Note: every value here is a machine-learned estimate of the named method's result; none was calculated or measured. Some random noise has been added.

We report the estimated r²SCAN segregation energy per atom (most stable interface position minus a position inside the semiconductor) for a single Zn interstitial located at the Si(111)/Sr boundary (remark: an idealized interface) as -2.60 eV.
Note on a single C adatom with one Si atom in place of a host Se atom as its nearest neighbour in WSe2 monolayer: neutral-pair binding energy (positive when the pair is more stable than its separate neutral parts) with estimated HSE is 3.3 eV.
What does estimated HSE give for the binding energy (neutral defects, isolated defects minus complex) of As on Si's site next to interstitial N in zinc-blende SiGe (F-43m, an ordered alloy)? about 1.1 eV.
The estimated HSE value of the interstitial trapping energy (energy before capture minus energy after, neutral charge states throughout) for an interstitial Al atom added to the Zn4V cluster in elemental silicon-I is 3.39 eV.
Turning to NiAl(110) in contact with TaB(111) across an interface containing O impurities at 9.0e14 cm⁻² (remark: this method has passed no lab check, and failed one on pairs that react), the estimated r²SCAN+rVV10 relaxed work of separation amounts to about 1.61 J/m2.
For a system consisting of Ga on B's site next to Si on N's site in BN (F-43m), the estimated HSE binding energy (positive if they attract) (between neutral defects) is -1.2 eV.
For a system consisting of a layer of CoAl(110) on a substrate of B-terminated ScB2(0001) with Cl impurities at 4.7e14 cm⁻² sandwiched between them (remark: not checked against measurements), the estimated r²SCAN work of separation is 0.0 J/m2.
Based on estimated HSE, the interstitial trapping energy (energy before capture minus energy after, neutral charge states throughout) for one Hf atom in an interstitial position attached to a vacant site bordered by one Bi in substitutional positions in germanium is estimated at about 2.79 eV.
Question: For a monovacancy with four In substituted in its first shell in diamond-cubic Ge (No. 227) after capturing the Ru_i defect, what is the attachment energy (one extra neutral interstitial joining a neutral cluster, positive if bound) in estimated HSE? Answer: 1.56 eV.
Note on the V_Si–Hf_Si center in Si: association energy (energy released on pairing) for neutral pair from neutral constituents with estimated HSE is about 3.2 eV.
In estimated HSE, the total complex binding energy (summed formation energies of the neutral constituents minus that of the neutral cluster) associated with a cluster of two Se and two Mg substituted next to a vacancy in Si (silicon) is 8.15 eV.
